Estimates, from a fitted model

For each compound: ML-estimated out-of-plane lattice constant [angstroms]; ML-estimated thermal conductivity [W/(cm K)]; ML-estimated ΔH_f [eV atom⁻¹]; ML-estimated Debye characteristic temperature [K]; ML-estimated melting temperature [K]
rhombohedral CrAu₃V₇ (R3̄c, No. 167) = 7.66 0.053 -0.06 328 1721
Y3Re7 (P63/mmc) = 11.04 0.121 -0.19 248 2604
chalcopyrite MgGeP₂ = 10.45 0.213 -0.41 397 1321
tetragonal SrSiAu₃ (P4/nmm, No. 129) = 5.78 0.212 -0.54 182 1284
hexagonal MgBi (P6₃mc, No. 186) = 7.44 0.100 -0.25 156 746
rhombohedral Ca₃SnN₃ (R3̄, No. 148) = 10.63 0.0379 -0.91 447 1554
trigonal Cs₂PdN₂ (P3̄m1, No. 164) = 7.55 0.0177 -0.23 151 856
BaBr0.07Cl0.93F (P4/nmm) = 7.89 0.0169 -3.63 248 1263
CrS3 (R-3) = 10.97 0.0493 -0.62 396 1143
FeAg2GeO4 (I-42m) = 9.26 0.0144 -1.18 255 1188
MgTi0.6Ir0.4O3 (R-3) = 12.93 0.0380 -2.62 536 1751
tetragonal Ge₂Pr₄S₃O₇ (I4₁/amd, No. 141) = 9.87 0.0230 -2.82 357 1839
tetragonal SrCo₂O₄ (I4₁/a, No. 88) = 7.99 0.050 -1.88 416 1747
Al5ErRh (P4/mmm) = 7.73 0.444 -0.64 459 1763
hexagonal K₃Ce₂C₄O₁₂F (P6₃/mmc, No. 194) = 11.42 0.0171 -2.49 392 1229
rhombohedral RbMoF₆ (R3̄, No. 148) = 9.18 0.0132 -2.77 173 585